compound	symmetry	functional	remark	result
cubic Hf₇ThC₈	#225	ML-r²SCAN	-	bare plasma frequency ωpl 3.07 eV
In₀.₆₂₅Ga₀.₃₇₅As₀.₅P₀.₅/In₀.₅Ga₀.₅As₀.₇₅Sb₀.₂₅ heterostructure, (001) orientation, at the in-plane lattice constant of GaSb	-	ML-HSE06 + SOC	this method failed a lab check	VBO (first layer relative to the second layer) -0.24 eV